About these data: all values are estimated by a machine-learned model of the named method and are neither calculated nor measured. Some random noise has been added.

Within ML-estimated HSE06, the defect binding energy (pair and separate parts all uncharged, positive means bound) for C at a site normally held by O and interstitial Al side by side in bixbyite In2O3 comes to 3.2 eV.
The ML-estimated HSE06 interstitial trapping energy (energy before capture minus energy after, neutral charge states throughout) for interstitial Cr added to the CV cluster in germanium is 4.6 eV.
The ML-estimated HSE06 result for the pair binding energy (neutral charge states, negative if unbound) of one Mn atom in place of a host Mo atom adjacent to the Zn adatom in monolayer MoSe2 is 1.6 eV.
As for the nearest-neighbour configuration of Cl occupying one O site and one Te atom in place of a host O atom in θ-Al2O3, the neutral-pair binding energy (positive when the pair is more stable than its separate neutral parts) with ML-estimated HSE06 comes out at -0.8 eV.
Property: interfacial work of separation (both surfaces relaxed, impurity retained by the one that binds it more strongly); system: an interface holding an amount of O equivalent to 2/3 ML between Pd(001) and CrB-type VB(101) (remark: not checked against measurements); ML-estimated r2SCAN value: 0.41 J/m2.
What does ML-estimated r2SCAN+rVV10 give for the impurity-modified work of separation of V(110) in contact with La2SiO5(-101) (X1 oxyorthosilicate structure) across an interface containing 9.7e14 atoms/cm² of F (remark: this method failed a lab check: a work of adhesion's change between two substrates)? 0.9 J/m2.
Note on F occupying one N site and interstitial Cr on neighbouring sites in BN (P63/mmc) (remark: all defects neutral): pair binding energy with ML-estimated HSE06 is about 3.3 eV.
The dopant segregation energy (positive if the dopant prefers the semiconductor interior to every interface site) that ML-estimated r2SCAN assigns to the In-on-Si substitution at the interface of ScIn3 (relaxed from COD 1539387) on SiGe(001) (remark: an idealized interface) is -1.1 eV.
Within ML-estimated HSE06, the overall binding energy for the SAl3V complex in Si (Fd-3m) (remark: all defects neutral) comes to 5.82 eV.
We report the ML-estimated HSE06 defect-pair binding energy for the In_Ge substitutional defect directly beside the Co_Si substitutional defect in SiGe, ordered as zinc blende (the real alloy is random) (remark: all defects neutral) as 1.01 eV.
For reference, the ML-estimated r2SCAN interface segregation energy (lowest-energy interface site minus semiconductor bulk site) for a single Cr interstitial placed at the Ni3B-on-Si(110) interface (remark: an idealized interface) is about -2.2 eV.
